Estimates, from a fitted model

# ML-estimated Poisson's ratio; ML-estimated Debye characteristic temperature [K]; ML-estimated total thermal conductivity [W/m·K]; ML-estimated point of fusion [kelvins]
hafnium gallium carbide (Hf3GaC2): 0.21, 437, 24.6, 2700
Ca0.9P0.1Mg2: 0.22, 372, 36.8, 980
Mg3As0.0597Sb1.4328Bi0.4975Te0.01: 0.34, 208, 1.21, 1200
La2AlCo9: 0.34, 285, 11.1, 1400
zirconium titanium carbide (Zr0.95Ti0.05C0.96): 0.19, 703, 28.9, 3500
FeCu0.2Pt0.8 intermetallic: 0.32, 313, 60, 1700
LaAlSeO6: 0.31, 496, 4.55, 1600
Pt0.85Lu0.15 intermetallic: 0.32, 260, 26.7, 2200
SrH2S2: 0.29, 236, 3.91, 810
HgTe0.5S0.5 (F-43m): 0.36, 142, 0.84, 990
Ca3HoTlTe3Se2: 0.24, 198, 0.87, 1600
V0.9Ni0.1 intermetallic: 0.36, 422, 21.5, 1800
Ca6GeIr3O14: 0.34, 376, 2.56, 1700
cadmium zirconium cobalt antimonide (CdZrCo2Sb2) (F-43m): 0.29, 297, 4.09, 1400
Sr0.92Ni4Sb6.86Sn5.14: 0.28, 269, 14.5, 1100
Ti3Si0.35Ge0.65C2: 0.20, 729, 32.7, 2500